Approximate values: calculated results with some random noise added.

With exchange and correlation described by approximate hybrid DFT (HSE06), the transfer energy from bulk Si to bulk Si0.5Ge0.5 for Li as an interstitial at the interface of Si0.5Ge0.5 on Si(001) (1.69×10¹⁴ per cm²) (remark: the alloy is an ordered stand-in) is 0.02 eV.
The dopant energy in bulk Si relative to bulk Si0.75Ge0.25 that approximate DFT (r2SCAN) assigns to interstitial H at the Si/Si0.75Ge0.25(001) interface (1.66×10¹⁴/cm²) (remark: the alloy is an ordered stand-in) is about 0.03 eV.
The solute energy within In0.25Ga0.75N referenced to that within GaN for Bi_N at the In0.25Ga0.75N/GaN(0001) interface (2.85×10¹⁴/cm²), according to approximate hybrid DFT (HSE06), is about -0.51 eV.
Modelling substitutional Ga on Ge or Si sites at the Si0.75Ge0.25/Si(001) interface (1.69×10¹⁴/cm²) (remark: the alloy is an ordered stand-in) with approximate DFT (r2SCAN), one finds that the transfer energy from bulk Si to bulk Si0.75Ge0.25 is about -0.12 eV.
According to approximate DFT (r2SCAN), the dopant energy in bulk Si relative to bulk Si0.75Ge0.25 for interstitial H at the Si/Si0.75Ge0.25(001) interface (1.66×10¹⁴/cm²) (remark: the alloy is an ordered stand-in) equals 0.04 eV.
Note on substitutional Sn on Ge or Si sites at the Si0.5Ge0.5/Si(110) interface (1.19×10¹⁴/cm²) (remark: the alloy is an ordered stand-in): transfer energy from bulk Si to bulk Si0.5Ge0.5 with approximate hybrid DFT (HSE06) is about -0.07 eV.
If approximate DFT (r2SCAN) is used for Cd in place of Ga or In at the interface of In0.5Ga0.5As on InP(001) (1.43×10¹⁴ per cm²), the resulting solute energy within In0.5Ga0.5As referenced to that within InP is -0.3 eV.
The approximate DFT (r2SCAN) result for the solute energy within In0.5Al0.5P referenced to that within In0.5Ga0.5P of Zn_Al, Zn_Ga or Zn_In at the In0.5Al0.5P/In0.5Ga0.5P(001) interface (1.55×10¹⁴/cm²) is 0.29 eV.
Here the solute energy within In0.5Al0.5As referenced to that within In0.5Ga0.5As for interstitial Cu at the In0.5Al0.5As/In0.5Ga0.5As(001) interface (1.44×10¹⁴/cm²) is given by approximate DFT (r2SCAN) as about 0.13 eV.
Applied to Al in place of Ge or Si at the interface of Ge on Si(111) (1.95×10¹⁴ per cm²), approximate hybrid DFT (HSE06) gives the partitioning energy (bulk Ge minus bulk Si) as -0.80 eV.
Note on substitutional Te on Ge or Si sites at the Si0.5Ge0.5/Si(110) interface (1.19×10¹⁴/cm²) (remark: the alloy is an ordered stand-in): transfer energy from bulk Si to bulk Si0.5Ge0.5 with approximate hybrid DFT (HSE06) is -0.1 eV.
If you need the transfer energy from bulk Si to bulk Si0.75Ge0.25 for Se in place of Ge or Si at the interface of Si0.75Ge0.25 on Si(001) (1.69×10¹⁴ per cm²) (remark: the alloy is an ordered stand-in), approximate DFT (r2SCAN) gives -0.15 eV.
Checked the approximate hybrid DFT (HSE06) dopant energy in bulk Si relative to bulk Si0.75Ge0.25 for C in place of Ge or Si at the interface of Si on Si0.75Ge0.25(001) (1.66×10¹⁴ per cm²) (remark: the alloy is an ordered stand-in) and got about 0.0 eV.
Based on approximate hybrid DFT (HSE06), the dopant energy in bulk Si relative to bulk Si0.75Ge0.25 for As in place of Ge or Si at the interface of Si on Si0.75Ge0.25(001) (1.66×10¹⁴ per cm²) (remark: the alloy is an ordered stand-in) is estimated at 0.03 eV.
